formula  symmetry  method  result
NbInPd6Ba2  #12  ML-r2SCAN  average interband dielectric loss factor ε″ over the 800–2500 nm band 26
VZrCeGe4  #143  ML-r2SCAN  single-crystal elastic constant C11 193 GPa
TbNaSe2  #166  ML-r2SCAN  highest Γ-point LO phonon wavenumber 221 cm^-1
AuLuI  #164  ML-r2SCAN+rVV10  average interband dielectric loss factor ε″ over the 800–2500 nm band 8